Estimates from a network trained on simulations for known or invented materials (not first-principles results).

- Ti2CrFeIr2Mg2 in Cmmm, no. 65: ML-r²SCAN mean acoustic wave velocity 3.28 km/s
- Zn3Ga2Se6 in Cmcm, no. 63: ML-r²SCAN+rVV10 mean acoustic wave velocity 2.42 km/s
- La2PdSb7 in I4, no. 79: ML-r²SCAN mean acoustic wave velocity 1.98 km/s
- Ca3Au4 in I4/mmm, no. 139: ML-r²SCAN mean acoustic wave velocity 1.75 km/s